At the ML-r2SCAN+rVV10 level, amorphous C95H5 at 2.896 g/cm³ (remark: a learned potential made the glass) shows a formation energy of 0.57 eV/atom.
According to ML-r2SCAN+rVV10, amorphous Hf11.2Zr10.8Si10Al6.5O36.9N24.6 (remark: a learned potential made the glass) has a formation energy of -2.59 eV/atom.
According to ML-r2SCAN+rVV10, amorphous Zr54Mo40Nb6 oxide (remark: a learned potential made the glass) has a formation energy of -3.00 eV/atom.
According to ML-r2SCAN+rVV10, amorphous Sn25.1Ta7.1O67.8 (remark: a learned potential made the glass) has a formation energy of -2.04 eV/atom.
At the ML-r2SCAN+rVV10 level, amorphous Si27.7Sr8.8Ba1.9O52.3N9.2 (remark: a learned potential made the glass) shows a formation energy of -2.79 eV/atom.
According to ML-r2SCAN+rVV10, amorphous tungsten-gallium-tellurium-selenium (13 at.% W, 10 at.% Ga, 12 at.% Te and 65 at.% Se) (remark: a learned potential made the glass) has a formation energy of -0.32 eV/atom.
At the ML-r2SCAN+rVV10 level, amorphous Zn58Se30Sn12 oxide (remark: a learned potential made the glass) shows a formation energy of -1.54 eV/atom.
At the ML-r2SCAN+rVV10 level, glassy Hf-Lu-Al-O-N (cation ratio Hf:Lu:Al = 73:16:11, N/(N+O) = 0.12) (remark: a learned potential made the glass) shows a formation energy of -3.44 eV/atom.
At the ML-r2SCAN+rVV10 level, amorphous Si25.4Mg5.9Y4.3Al3.5O45.7N15.2 (remark: a learned potential made the glass) shows a formation energy of -2.58 eV/atom.
According to ML-r2SCAN+rVV10, amorphous Ta95Al5 oxynitride with 85% N (remark: a learned potential made the glass) has a formation energy of -1.57 eV/atom.
According to ML-r2SCAN+rVV10, amorphous germanium-tellurium-selenium (53 at.% Ge, 3 at.% Te and 44 at.% Se) (remark: a learned potential made the glass) has a formation energy of -0.07 eV/atom.
According to ML-r²SCAN, amorphous nickel-tungsten (57 at.% Ni and 43 at.% W) (remark: a learned potential made the glass) has a formation energy of 0.19 eV/atom.
At the ML-r2SCAN+rVV10 level, amorphous germanium-tellurium-selenium (28 at.% Ge, 22 at.% Te and 50 at.% Se) (remark: a learned potential made the glass) shows a formation energy of -0.11 eV/atom.
At the ML-r2SCAN+rVV10 level, amorphous As53In17S18Te12 (remark: a learned potential made the glass) shows a formation energy of -0.11 eV/atom.
According to ML-r2SCAN+rVV10, amorphous Ca30.4B15.7O53.9 (remark: a learned potential made the glass) has a formation energy of -3.08 eV/atom.
At the ML-r2SCAN+rVV10 level, amorphous Hf23.4Al6.5Ti4.5O65.6 (remark: a learned potential made the glass) shows a formation energy of -3.59 eV/atom.
At the ML-r2SCAN+rVV10 level, amorphous germanium-antimony-tellurium (15 at.% Ge, 12 at.% Sb and 73 at.% Te) (remark: a learned potential made the glass) shows a formation energy of 0.06 eV/atom.
According to ML-r2SCAN+rVV10, amorphous Si27.9Ga6.5O65.6 (remark: a learned potential made the glass) has a formation energy of -2.77 eV/atom.
At the ML-r2SCAN+rVV10 level, amorphous Hf21.3La7.8Ta4.7O66.2 (remark: a learned potential made the glass) shows a formation energy of -3.67 eV/atom.
At the ML-r2SCAN+rVV10 level, amorphous Zr14Hf11Ge8.3O66.7 (remark: a learned potential made the glass) shows a formation energy of -3.20 eV/atom.
According to ML-r2SCAN+rVV10, amorphous calcium-hydrogen (65 at.% Ca and 35 at.% H, 1.960 g/cc) (remark: a learned potential made the glass) has a formation energy of -0.39 eV/atom.
At the ML-r2SCAN+rVV10 level, amorphous Y19.5Si10.1Ge5.2Sr2.6O62.5 (remark: a learned potential made the glass) shows a formation energy of -3.30 eV/atom.
At the ML-r2SCAN+rVV10 level, amorphous In20.6Hf12.5Sn3.7O63.2 (remark: a learned potential made the glass) shows a formation energy of -2.48 eV/atom.
At the ML-r2SCAN+rVV10 level, amorphous Ti17.9Lu12.4Si2.9Sr3.3O63.5 (remark: a learned potential made the glass) shows a formation energy of -3.48 eV/atom.